Formula  Space group  Case  Theory  Remark  Result
amorphous (SiO<sub>2</sub>)<sub>0.637</sub>(Y<sub>2</sub>O<sub>3</sub>)<sub>0.163</sub>(B<sub>2</sub>O<sub>3</sub>)<sub>0.088</sub>(SrO)<sub>0.112</sub>  -  -  ML-r²SCAN with HSE06's shift  a learned potential made the glass; this method failed a lab check  estimated Tauc gap 6.54 eV
Mn<sub>5</sub>In<sub>4</sub>  P-43m, No. 215  (100) slab  ML-DFT (r2SCAN)  -  work function 4.13 eV
NbO<sub>2</sub>(100)/Zr<sub>3</sub>O(10-11) interface  -  -  ML-r²SCAN+rVV10  this method failed a lab check  work of separation 3.09 J/m²
Li<sub>2</sub>Si<sub>7</sub>As<sub>6</sub>  C2/m, No. 12  -  ML-HSE06+D3  -  formation energy -0.19 eV/atom